# Approximate values from a learned model for real and hypothetical materials (not simulated directly)

At the ML-r²SCAN+rVV10 level, a film of TiO₂(100) (P4₂/mnm) on 4H SiC(101̄0) (remark: this method failed a lab check) shows a work of separation W_sep of 1.83 J/m^2.